A neutral Ge monovacancy (V_{Ge}) in Ge3Li2NaO15Ta3 in P4/mmm (Ge-rich) was studied in ML-r²SCAN, where its defect formation enthalpy ΔH_f equals 9.05 eV.

amorphous La73Ti27 oxynitride with 48% N was studied in ML-r2SCAN+rVV10 (remark: a learned potential made the glass), where its Young's modulus (Y) equals 81 GPa.

Ba3Pu2Zr5N11 in Cmcm was studied in ML-r²SCAN, where its formation energy per atom equals -1.58 eV/atom.

Within ML-r²SCAN, a dilute Ti solute in elemental magnesium in I41/amd is found to have an impurity solution energy relative to its pure element of 0.82 eV.